Compound  Method  Remark  Result
amorphous La66Si19Al15 oxide  ML-r2SCAN meta-GGA  a learned potential made the glass  predicted band gap including tail states 4.2 eV
a-S-Te-Pb-Ge (20 at.% Te, 10 at.% Pb and 9 at.% Ge, balance S)  ML-HSE06 hybrid DFT  a learned potential made the glass  predicted energy gap excluding band tails 1.9 eV
amorphous Si64Al28La8 oxide  ML-r2SCAN meta-GGA  a learned potential made the glass  predicted band gap including tail states 4.4 eV
glassy SiO<sub>2</sub>-SrO-MgO (44 mol% SrO and 8 mol% MgO, balance SiO<sub>2</sub>)  ML-HSE06 hybrid DFT  a learned potential made the glass  predicted band gap including tail states 5.3 eV
amorphous Al59Si25Ta16 oxide  ML-HSE06 hybrid DFT  a learned potential made the glass  predicted band gap including tail states 5.1 eV
amorphous Sb74Sc13Al13 oxynitride with 6% N  ML-HSE06 hybrid DFT  a learned potential made the glass  predicted band gap including tail states 3.3 eV
a-Sb-Te-Si (27 at.% Te and 24 at.% Si, balance Sb)  ML-r²SCAN+D3  a learned potential made the glass  predicted energy gap excluding band tails 1.0 eV
a-S-As-Ga (16 at.% As and 15 at.% Ga, balance S)  ML-r²SCAN+D3  a learned potential made the glass  predicted energy gap excluding band tails 1.8 eV
a-Se-As-Ge (23 at.% As and 18 at.% Ge, balance Se)  ML-HSE06 hybrid DFT  a learned potential made the glass  predicted energy gap excluding band tails 2.2 eV
amorphous Mg79Sc11S10 oxide  ML-HSE06 hybrid DFT  a learned potential made the glass  predicted band gap including tail states 4.7 eV
amorphous germanium scandium tantalum oxide (Ge$_{0.64}$Sc$_{0.22}$Ta$_{0.14}$O$_{1.96}$)  ML-HSE06 hybrid DFT  a learned potential made the glass  predicted band gap including tail states 4.8 eV
amorphous As14Si8Se78  ML-r²SCAN+D3  a learned potential made the glass  predicted energy gap excluding band tails 1.7 eV
amorphous silicon lanthanum aluminum oxide (Si$_{0.63}$La$_{0.19}$Al$_{0.18}$O$_{1.815}$)  ML-HSE06 hybrid DFT  a learned potential made the glass  predicted band gap including tail states 5.7 eV
a-Si$_{25.5}$Y$_{12.6}$O$_{45.8}$N$_{16.1}$  ML-HSE06 hybrid DFT  a learned potential made the glass  predicted band gap including tail states 4.6 eV
a-Si-Ga-Ge-S (33 at.% Ga, 14 at.% Ge and 5 at.% S, balance Si)  ML-r²SCAN+D3  a learned potential made the glass  predicted energy gap excluding band tails 1.7 eV
amorphous Te21Ga10Se69  ML-HSE06 hybrid DFT  a learned potential made the glass  predicted energy gap excluding band tails 1.6 eV
a-Ga$_{20.8}$Ta$_{15.7}$O$_{49.5}$N$_{14}$  ML-r2SCAN meta-GGA  a learned potential made the glass  predicted band gap including tail states 2.9 eV
a-Te-As-Se-P (32 at.% As, 8 at.% Se and 7 at.% P, balance Te)  ML-r²SCAN+D3  a learned potential made the glass  predicted energy gap excluding band tails 1.0 eV
amorphous As44Ge10Se46  ML-HSE06 hybrid DFT  a learned potential made the glass  predicted energy gap excluding band tails 2.1 eV
amorphous aluminum strontium silicon oxide (Al$_{0.6}$Sr$_{0.33}$Si$_{0.07}$O$_{1.37}$)  ML-HSE06 hybrid DFT  a learned potential made the glass  predicted band gap including tail states 5.0 eV
a-Te-Si-Sb (6 at.% Si and 5 at.% Sb, balance Te)  ML-r²SCAN+D3  a learned potential made the glass  predicted energy gap excluding band tails 0.9 eV
amorphous Si86Mg14 oxynitride with 9% N  ML-r2SCAN meta-GGA  a learned potential made the glass  predicted band gap including tail states 4.1 eV
a-Ga-S-Sb (38 at.% S and 6 at.% Sb, balance Ga)  ML-HSE06 hybrid DFT  a learned potential made the glass  predicted energy gap excluding band tails 2.2 eV
a-Si$_{29.8}$La$_{6.1}$O$_{55.2}$N$_{9}$  ML-HSE06 hybrid DFT  a learned potential made the glass  predicted band gap including tail states 4.8 eV